Predictions of a model fitted to DFT (not calculations)

ML-PBEsol predicts that LaYCo2 in Pmc21, #26 has a ΔHf of -0.08 eV/atom.